Rough figures, taken from calculations and perturbed at random.

For Pb_Ge or Pb_Si at the Ge/Si₀.₂₅Ge₀.₇₅(001) heterointerface (1.59×10¹⁴/cm²) (remark: the alloy is an ordered stand-in), the ΔE_seg (bulk Ge → interface) expected from approximate r²SCAN is 0.0 eV.
Applied to interstitial lithium at the interface of Si₀.₇₅Ge₀.₂₅ grown on (110)-oriented silicon (1.19×10¹⁴/cm²) (remark: the alloy is an ordered stand-in), approximate r²SCAN gives the dopant energy at the interface relative to that in bulk Si₀.₇₅Ge₀.₂₅ as 0.0 eV.
With exchange and correlation described by approximate PBE0, the transition level ε(+/0) measured from the VBM for a defect pair of an Al-for-Si substitution and a Sn-for-Si substitution (Al_Si–Sn_Si) in low quartz (silicon(IV) oxide) is 0.9 eV.
The approximate r²SCAN data give the dopant energy at the interface relative to that in bulk GaN for a substitutional Sc impurity (Al or Ga site) at the Al₀.₂₅Ga₀.₇₅N/GaN(0001) interface (2.85×10¹⁴/cm²) as about 0.0 eV.
Q: What is the approximate HSE06 migration barrier along [0 0 1] for Na diffusing interstitially in tetragonal zirconium(IV) silicate (ZrSiO₄) (I4₁/amd, no. 141, zircon-type, charge state +1)? A: 0.0 eV.
Approximate r²SCAN | Al-vacancy-assisted migration of Al-site In in cubic aluminium (Al) (Fm-3m, no. 225, fcc) | peak energy of the highest guest-atom jump | 0.2 eV
The segregation energy normalized by the number of defects that approximate r2SCAN (VASP, on a learned potential's structure, cutoff ev: 450, mesh ang: 32) assigns to the S-segregated Σ5(210) boundary in Cu (interstitial position 1) is -0.84 eV.
This section concerns a ReSi/SiGe(100) Schottky contact, whose n-type Schottky barrier in approximate r2SCAN with HSE06 band edges is 1.06 eV.
According to approximate HSE06+SOC, the valence-band offset (first layer minus the second layer) for the interface of GaAs with Hg₀.₁₂₅Zn₀.₈₇₅S₀.₆₈₇₅Se₀.₃₁₂₅, strained to GaAs (110) equals about 1.04 eV.
At the approximate LDA (Quantum ESPRESSO, on a learned potential's structure) level, the segregation energy normalized by the number of defects for the second structural variant of the Σ5(210) copper grain boundary with sulfur occupying interstice 2 is about -0.4 eV.
